Estimated by a model fitted to DFT

Crystal & Symmetry & System & Theory & Remark & Result \\
\hline
corundum (Al$_{2}$O$_{3}$) & - & F$_{i}$-K$_{i}$ & ML-DFT-HSE06 & - & pairing energy ((F$_{i}$-K$_{i}$)$^{2-}$ from F$_{i}^{-}$ + K$_{i}^{-}$, energy released on pairing) 0.31 eV \\
4H-CSi & - & S$_{Si}$-K$_{i}$ & surrogate DFT-HSE06 & shallow levels aren't counted & acceptor level (−/0) above E$_{v}$ 3.08 eV \\
diamond cubic Si & Fd$\bar{3}$m, no. 227 & F$_{i}$-Si$_{i}$ & ML-DFT-HSE06 & - & pairing energy ((F$_{i}$-Si$_{i}$)$^{+}$ from F$_{i}^{+}$ + Si$_{i}^{0}$, energy released on pairing) 1.98 eV \\
monoclinic HfO$_{2}$ & P2$_{1}$/c, no. 14 & Ti$_{Hf}$-Cr$_{i}$ & ML-DFT-HSE06 & - & pairing energy ((Ti$_{Hf}$-Cr$_{i}$)$^{4+}$ from Ti$_{Hf}^{0}$ + Cr$_{i}^{4+}$, energy released on pairing) 0.64 eV \\